Neural-network predictions for possibly hypothetical materials.

crystal, theory, remark, conduction band offset E_c(Si0.8Y0.2O0.76N0.76) − E_c(4H-SiC) [eV]
amorphous Si0.8Y0.2O0.76N0.76/4H-SiC interface, ML-r²SCAN with hybrid band edges, a learned potential made the glass; this method failed a lab check, 1.7